# Estimates from a network trained on simulations for possibly hypothetical materials (not first-principles results)

We ran ML-HSE06 on Ga2Al2PtO8 in Cm and found that its estimated band gap is 3.97 eV. When Hg₇Cd₈ZnS₁₆ in Imm2 is calculated with ML-G0W0 with spin-orbit coupling, the estimated band gap is 1.33 eV. We ran ML-HSE06 on Ca₃O₆As in Cmc2₁ and found that its estimated band gap is 2.36 eV. When NbRbSe₃ in Pnma is calculated with ML-HSE06, the estimated band gap is 0.82 eV. When Cu₄GeO₆ in I4̄2d is calculated with ML-DD-r2SCANH with spin-orbit coupling, the estimated band gap is 3.42 eV. We ran ML-HSE06 on RhGa₆AlO₁₂ in I4mm and found that its estimated band gap is 3.36 eV. When AlNiSm₃Te₇ in P6₃ is calculated with ML-HSE06 (remark: 4f levels left out), the estimated band gap is 1.45 eV. When Ge2TeS6 in P2 is calculated with ML-HSE06, the estimated band gap is 2.34 eV. When V₂Cu₂MgO₈ in C2/m is calculated with ML-HSE06, the estimated band gap is 3.62 eV. When MnHf₃La₈Sr₄O₂₄ in Pmmn is calculated with ML-HSE06, the estimated band gap is 3.56 eV. We ran ML-HSE06 on Zn₄O₃S in R3m and found that its estimated band gap is 2.05 eV. We ran ML-HSE06+D3 on NaTaN2 in I-42d and found that its estimated band gap is 3.70 eV. We ran ML-HSE06 on HfHgCl₆ in C2 and found that its estimated band gap is 4.08 eV. When PtRb₂SI₄ in P1̄ is calculated with ML-HSE06, the estimated band gap is 1.74 eV. When C₁₅H₁₄BrNO in P1̄ is calculated with ML-HSE06, the estimated band gap is 3.84 eV. We ran ML-HSE06 on Mg₂CdCaF₈ in I4̄ and found that its estimated band gap is 7.55 eV. When Bi₂In₂TiLa in P4₂mc is calculated with ML-GW (G₀W₀@HSE06), the estimated band gap is 0.15 eV. When GaC₃N₅ in P1 is calculated with ML-HSE06, the estimated band gap is 2.25 eV. We ran ML-HSE06 on Cu₂Pu₃Rb₃Cs₆F₂₂ in P4/mmm and found that its estimated band gap is 1.79 eV. When SnLi₂PO₄ in P2/m is calculated with ML-HSE06, the estimated band gap is 0.22 eV. We ran ML-GW (G₀W₀@HSE06) on InTm₈S₇N₁₆ in Imm2 (remark: 4f levels left out) and found that its estimated band gap is 1.09 eV. When Li₂Ba₂O₆ in P1̄ is calculated with ML-HSE06, the estimated band gap is 4.44 eV. When Na₂SrZrSb₂P₆O₂₄ in C2/c is calculated with ML-HSE06, the estimated band gap is 5.26 eV. When Ba2CdIn2Sn2Rh2 in P4/mmm is calculated with ML-HSEsol, the estimated band gap is 0.00 eV. When Mg₉Si₂GeO₁₅ in Pmma is calculated with ML-HSE06+D3, the estimated band gap is 5.55 eV. We ran ML-GW (G₀W₀@r2SCAN) on YBi₃O₆ in R3̄ and found that its estimated band gap is 3.90 eV. When Rh₂Mn₃Se₈ in C2/m is calculated with ML-DD-RSH-CAM with spin-orbit coupling, the estimated band gap is 0.33 eV. We ran ML-HSE06 on BaSnV2S7 in Pc and found that its estimated band gap is 1.65 eV. When GaNi₅Se₂ in I4/mmm is calculated with ML-HSE06, the estimated band gap is 0.00 eV. When WBi₂O₆ in C2/m is calculated with ML-HSE06, the estimated band gap is 3.17 eV. When GdSrIBr₂Cl in P2₁/c is calculated with ML-HSE06, the estimated band gap is 1.33 eV. We ran ML-HSE06 on Na₃OCl in Pmma and found that its estimated band gap is 3.38 eV.